# ML estimates

AlPaGeO6 (Cm, #8); ML-r2SCAN shifted to the HSE06 gap; refractive index at 589 nm: 2.01
Tl2PdI4 (P4/ncc, #130); ML-r2SCAN+rVV10; distance to the next conduction band: 1.30 eV
Cu2CdSiS4 (I-42m, #121); ML-DFT (r2SCAN); largest shear d: 7.8 pC/N
K2Rb2Lu2Br5F5 (P-1, #2), temp. 300 K; ML-DFT (r2SCAN); lattice thermal conductivity: 0.56 W/(m K)
Ca4YAl5Bi (P2/m, #10); ML-DFT (r2SCAN); transverse sound speed: 2.91 km/s
SrLi12ZnO8 (Ama2, #40); ML-DFT (r2SCAN); highest polar longitudinal frequency: 758 cm-1
Sr5Hf3Sn9MoO32 (P-1, #2); ML-DFT (r2SCAN); electron density of states mass: 1.58 m_e
CdBeSe2 (Pmc21, #26); ML-hybrid DFT (HSE06); refractive index: 2.42
Ba2In2As6S2O11 (Cm, #8); ML-DFT (r2SCAN); distance to the next conduction band: 0.25 eV
ZrSn11Rh8Au (I4mm, #107); ML-DFT (r2SCAN); net moment: 0.000 μB per atom
Ca4Nb2O9 (P-3c1, #165); ML-DFT (r2SCAN); ionic permittivity: 10.4
Bi3Ga5O12 (Ia-3d, #230), carbon in an interstitial position; ML-r2SCAN, against HSE06's band edges; defect's deepest level, from the nearer band edge: 2.03 eV
Bi7V8ReO32 (P1, #1), temp. 300 K; ML-DFT (r2SCAN); frequency below which heat is carried (90%): 257 cm-1
Bi12TiO20 (I23, #197); ML-DFT (r2SCAN); hole density of states mass: 3.40 m_e
CsGdSe2 (R-3m); ML-r2SCAN+rVV10; distance to the next conduction band: 1.23 eV
Zr3Co3Ga (Cmcm); ML-DFT (r2SCAN); net moment: 0.001 μB per atom